orthorhombic Nb14Pt4Zr (Pmmn, no. 59)
functional: ML-DFT (r2SCAN)
bulk modulus K: 203 GPa

orthorhombic Al2Ge4Mg3Pt3 (Pmmm, no. 47)
functional: ML-DFT (r2SCAN)
bulk modulus K: 106 GPa

orthorhombic O10Sr5Ta2 (Ama2, no. 40)
functional: ML-DFT (r2SCAN)
bulk modulus K: 101 GPa

tetragonal Na2PdSe4Sn (I4/mcm, no. 140)
functional: ML-DFT (r2SCAN)
bulk modulus K: 25.0 GPa